Surrogate-model predictions

With surrogate HSE06, we obtain for Y replacing Si neighboring Zn replacing Hf in zircon-type HfO4Si a binding energy (positive if they attract) (between neutral defects) of 1.66 eV.
With ML-predicted HSE06, we obtain for W replacing Hf neighboring the Cu interstitial in monoclinic HfO2 (#14) (remark: shallow levels aren't counted) a transition level above valence band (+3/+2) of 2.59 eV.
Calculations on Hf migration by the interstitial mechanism in Si2N2O (Cmc21) (orthorhombic, charge +1) with estimated r2SCAN yield a migration barrier of 1.06 eV.
Calculations on Mo replacing In neighboring Ti replacing In in bixbyite In2O3 (#206) with ML-estimated HSE06 yield a binding energy (positive if they attract) (Fermi level at the conduction band's bottom) of -0.29 eV.
Calculations on Ge replacing Al neighboring I replacing O in sapphire (Al2O3) with estimated HSE06 yield a binding energy (positive if they attract) (Fermi level at the conduction band's bottom) of 1.32 eV.
Calculations on Al replacing Ga neighboring the Fe interstitial in cubic AsGa with ML-estimated HSE06 (remark: shallow levels aren't counted) yield a transition level above valence band (+1/0) of 0.74 eV.
Calculations on Al replacing La neighboring a native La interstitial in hexagonal La2O3 with ML-predicted HSE06 (remark: shallow levels aren't counted) yield a transition level below conduction band (+3/+2) of 1.1 eV.
Calculations on Au diffusing interstitially in cubic calcium fluoride (CaF2) (#225) (fluorite-type, 2+ charge state) with ML-r2SCAN yield a migration barrier of 1.91 eV.
Calculations on Ta on Sn's site next to interstitial vanadium (V, which isn't a vacancy) in rutile SnO2 (P42/mnm) with surrogate HSE06 (remark: shallow levels aren't counted) yield a transition level above valence band (+3/+2) of 1.98 eV.
Calculations on Lu migration by the interstitial mechanism in GeO2 (P3121) (α-quartz, charge +1) with ML-predicted r2SCAN yield a migration barrier of 1.72 eV.
Calculations on Ar diffusing interstitially in tetragonal zirconium oxide (ZrO2) (#137) (tetragonal, neutral charge state) with ML-estimated r2SCAN yield a migration barrier of 1.31 eV.
Calculations on B replacing Ge neighboring the Cu interstitial in zinc-blende Si0.5Ge0.5 (atomically ordered alloy) with ML-estimated HSE06 yield a binding energy (positive if they attract) (between neutral defects) of 1.56 eV.